## Fr$_2$SrOs$_2$O$_7$ (space group I4/mmm)
ML-r2SCAN results
hole eff. mass (ab plane): 1.83 m0

## La2CuSe4 (space group P21/c)
ML-HSE06 results
optical anisotropy Δn: 0.107

## Sb$_3$SeS$_6$ (space group P2$_1$/m)
ML-LDA results
volume: 23.3 Å³/atom

## Sc$_3$Zr$_3$N$_4$ (space group C2/m)
ML-r2SCAN results
volume: 14.4 Å³/atom

## BaNiPtSn$_5$ (space group Imm2)
ML-r2SCAN results
predicted electronic band gap E$_g$ with SOC included: 0.00 eV

## Hg2MgBr6 (space group P-31c)
ML-r²SCAN+rVV10 shifted to the HSE06 gap results
ideal solar cell efficiency η (thickness L = 0.5 μm, direct absorption): 1.8 %

## Ti$_2$PtAu (space group P4/mmm)
ML-r2SCAN results
minimum Drude plasma frequency over polarization directions: 5.03 eV

## Tl$_2$Nb$_3$MoO$_{12}$ (space group C2/m)
ML-r²SCAN+U shifted to the HSE06 gap results
double refraction for 589 nm light: 0.125

## SrCaMgO3 (space group C2/m)
ML-r²SCAN and HSE06 results
sum of infrared (IR) band intensities: 3530 km/mol

## In7Zn (space group Fm-3m)
ML-r2SCAN results
v$_F$,rms: 14.3 ×10⁵ m/s

## Y$_4$CuSeO$_6$ (space group P$\bar{1}$)
ML-r2SCAN results
energy offset of the next same-spin conduction band: 2.57 eV

## TiHfPdPt (space group Ibam)
ML-r2SCAN results
imaginary relative permittivity (2nk) at 633 nm: 18.1

## Tl$_2$SeGeCl$_6$ (space group Fm$\bar{3}$m)
ML-r²SCAN+rVV10 shifted to the HSE06 gap results
direct contribution to the absorption coefficient at 589 nm: 0.1 per μm

## BaWSe$_4$ (space group P2$_1$/c)
ML-r²SCAN + spin-orbit coupling results
spin-splitting coefficient α for conduction electrons: 0.0000 eV Å

## Ba7CaAs5At (space group C2/c), at 300 K
ML-r2SCAN results
C$_V$: 1.06 MJ/(m³ K)

## BaMoS$_4$ (space group P2$_1$/c)
ML-r²SCAN+rVV10 results
elastic stiffness constant C$_{13}$: 20 GPa

## Ca$_2$Ag$_4$Mg$_3$Hf (space group P$\bar{4}$m2)
ML-r2SCAN results
reflectivity for light of wavelength 650 nm: 72.5 %

## CuMn3O4 (space group P-4m2)
ML-r²SCAN+U results
predicted minimum direct band gap: 0.64 eV

## KNd2CuSi4 (space group Cmcm)
ML-r2SCAN results
elastic stiffness constant C$_{66}$: 48.0 GPa

## Pd$_5$Ag$_2$Sb (space group Fmmm)
ML-r2SCAN results
reflectivity for light of wavelength 650 nm: 62.9 %

## Ru$_2$Cu$_2$Au (space group Cmmm)
ML-r2SCAN results
optical absorption per unit volume of a small spherical particle in water between 400 and 700 nm: 9.9 μm²/μm³

## YbNiSn$_2$ (space group Cmcm)
ML-r2SCAN results
absorptive part of the interband relative permittivity at 1.25 eV: 20.5

## BiSc$_2$F$_3$ (space group Cmcm)
ML-r²SCAN+rVV10 results
spectral width of the hyperbolic regime: 0.737 eV

## LaCrPaO$_6$ (space group P312)
ML-r²SCAN shifted to the HSE06 gap results
long-wavelength refractive index: 2.20